Approximate values: calculated results with some random noise added.

For the complex formed by a H interstitial defect and a H interstitial defect (H<sub>i</sub>–H<sub>i</sub>) in Mg1 O1, the association energy (E<sub>F</sub> = E<sub>v</sub> + E<sub>g</sub>/2, energy released on pairing) at the approximate HSE level of theory is -0.23 eV.
The association energy (Vac<sub>Mg</sub>[2−] + Vac<sub>O</sub>[0] -> (Vac<sub>Mg</sub>-Vac<sub>O</sub>)[2−], energy released on pairing) obtained with approximate r²SCAN for the complex formed by an O vacancy defect and a Mg vacancy defect (Vac<sub>O</sub>–Vac<sub>Mg</sub>) in Mg1 O1 is about 0.30 eV.
[approximate HSE] The association energy (Sn<sub>Ga</sub>[1+] + Vac<sub>O</sub>[0] -> (Sn<sub>Ga</sub>-Vac<sub>O</sub>)[1+], energy released on pairing) for the complex formed by an O vacancy defect and a Sn-for-Ga substitution (Vac<sub>O</sub>–Sn<sub>Ga</sub>) in β-Ga<sub>2</sub>O<sub>3</sub> (C2/m) is about 0.06 eV.
Based on approximate HSE, the association energy (n-type limit, E<sub>F</sub> = E<sub>c</sub>, energy released on pairing) for As on N's site next to O on N's site in wurtzite GaN (P63mc) is estimated at 0.0 eV.
The approximate r²SCAN functional places the association energy (N<sub>C</sub>[0] + C<sub>i</sub>[0] -> (N<sub>C</sub>-C<sub>i</sub>)[0], energy released on pairing) for the complex formed by a native C interstitial and a substitutional N dopant (C<sub>i</sub>–N<sub>C</sub>) in diamond (C) at 5.2 eV.
For the complex formed by a H interstitial defect and a H interstitial defect (H<sub>i</sub>–H<sub>i</sub>) in α-quartz SiO<sub>2</sub>, approximate HSE gives the association energy (E<sub>F</sub> = E<sub>v</sub> + E<sub>g</sub>/2, energy released on pairing) as 1.37 eV.
We report the approximate HSE association energy (C<sub>B</sub>[1+] + H<sub>i</sub>[1+] -> (C<sub>B</sub>-H<sub>i</sub>)[2+], energy released on pairing) for the complex formed by a H interstitial defect and a C-for-B substitution (H<sub>i</sub>–C<sub>B</sub>) in h-BN (P6<sub>3</sub>/mmc) as -0.48 eV.
As for interstitial H next to interstitial N in diamond cubic Si (Fd-3m), the association energy (n-type limit, E<sub>F</sub> = E<sub>c</sub>, energy released on pairing) with approximate HSE comes out at about 1.84 eV.
For the complex formed by a Si-for-Zr substitution and a C-for-O substitution (Si<sub>Zr</sub>–C<sub>O</sub>) in monoclinic ZrO<sub>2</sub>, approximate r²SCAN gives the association energy (C<sub>O</sub>[2−] + Si<sub>Zr</sub>[0] -> (C<sub>O</sub>-Si<sub>Zr</sub>)[2−], energy released on pairing) as about 1.09 eV.
When the complex formed by a P-for-Si substitution and a B-for-C substitution (P<sub>Si</sub>–B<sub>C</sub>) in 4H-SiC is treated with approximate HSE, the association energy (B<sub>C</sub>[0] + P<sub>Si</sub>[1+] -> (B<sub>C</sub>-P<sub>Si</sub>)[1+], energy released on pairing) is about 0.72 eV.
System: the complex formed by an O vacancy defect and an O vacancy defect (Vac<sub>O</sub>–Vac<sub>O</sub>) in cassiterite (SnO<sub>2</sub>); functional: approximate HSE; association energy (Vac<sub>O</sub>[1+] + Vac<sub>O</sub>[1+] -> (Vac<sub>O</sub>-Vac<sub>O</sub>)[2+], energy released on pairing): 1.65 eV.
Within approximate r²SCAN, the association energy (Cd<sub>Ga</sub>[1+] + Fe<sub>Ga</sub>[0] -> (Cd<sub>Ga</sub>-Fe<sub>Ga</sub>)[1+], energy released on pairing) for Cd on Ga's site next to Fe on Ga's site in wurtzite GaN (P63mc) comes to about 0.4 eV.
The predicted association energy (Sn<sub>In</sub>[1+] + Vac<sub>Ga</sub>[3−] -> (Sn<sub>In</sub>-Vac<sub>Ga</sub>)[2−], energy released on pairing) for the complex formed by a Ga vacancy defect and a Sn-for-In substitution (Vac<sub>Ga</sub>–Sn<sub>In</sub>) in CuAu-I ordered InGaAs<sub>2</sub> (P-4m2, compositionally ordered alloy) (remark: Sn_In–v_Ga can rearrange into a lower defect; v_Ga can rearrange into a lower defect), using approximate HSE, is 0.77 eV.
Next is F on O's site next to a vacancy of O in HfSiO4 (I41/amd) (remark: the host may rearrange around F_O(-1)), where approximate HSE puts the association energy (F<sub>O</sub>[1−] + Vac<sub>O</sub>[0] -> (F<sub>O</sub>-Vac<sub>O</sub>)[1−], energy released on pairing) at 0.22 eV.
Q: What is the approximate HSE association energy (B<sub>N</sub>[0] + Vac<sub>N</sub>[1+] -> (B<sub>N</sub>-Vac<sub>N</sub>)[1+], energy released on pairing) for the complex formed by a N vacancy defect and a B-on-N antisite defect (Vac<sub>N</sub>–B<sub>N</sub>) in hexagonal BN? A: 1.1 eV.
Going by approximate r²SCAN, the association energy (Ta<sub>Hf</sub>[0] + Y<sub>Hf</sub>[1−] -> (Ta<sub>Hf</sub>-Y<sub>Hf</sub>)[1−], energy released on pairing) for the complex formed by an Y-for-Hf substitution and a Ta-for-Hf substitution (Y<sub>Hf</sub>–Ta<sub>Hf</sub>) in baddeleyite-type HfO<sub>2</sub> should be about 0.11 eV.
